Estimates, from a fitted model

Columns: ML-estimated band-gap energy [electronvolts]; ML-estimated volume per atom [Å³]; ML-estimated coefficient of thermal conductivity [W/(m K)]; ML-estimated Debye θ [kelvins]; ML-estimated bulk modulus K [GPa]
Cd0.99Ni0.01S | 2.5 24.9 10.7 214 61
BaMn0.06Ti0.94O3 | 3.0 12.85 3.38 417 123
Rb2BaGeS4 [#121] | 3.7 29.3 0.98 197 25.2
In3ZnSiP5 | 2.0 22.6 7.4 343 78
Cu6VIO5 | 1.7 13.98 0.98 259 85
AgZnSbS3 | 1.9 22.1 0.56 212 36.6
Al2EuTe4 | 1.9 32.6 1.13 178 27.1
BaTbBiO4 | 2.9 16.93 1.15 285 74
Ca5Te4Se | 3.6 30.8 3.81 256 43.0
ZrS1.95O0.05 | 1.8 22.4 6.7 274 37.1
PtFe(PSe3)2 | 1.0 22.8 2.47 193 35.8
InAl2.9Ga0.1Sb4 | 1.3 30.0 6.9 265 53
Y2Cd7Hg2S12 | 2.2 24.0 1.10 215 57
Sb0.6P0.4 | 0.8 25.2 7.8 236 41.5
Bi2Sr3O2Se4 [#166] | 1.1 25.4 0.84 202 49.6
NbDySr2O6 | 3.8 14.10 2.34 444 141
Zn0.91Ba0.09O | 3.1 12.77 6.0 394 129
RbCe0.6Tb0.4O2 | 3.0 18.52 1.87 313 74
CrRbBrO3 | 2.1 21.4 1.31 179 15.7
SrLuAg0.85Au0.15Te3 | 1.4 29.8 0.75 173 40.7
B5CaNaO9 | 5.4 10.92 2.80 514 49.9
Sr2Ba0.4Mg0.6Te3 | 2.8 35.1 1.34 197 36.4
Li0.96K0.04Br | 7.3 21.6 1.38 251 25.4
SnSrCO5 | 4.6 12.79 2.02 396 85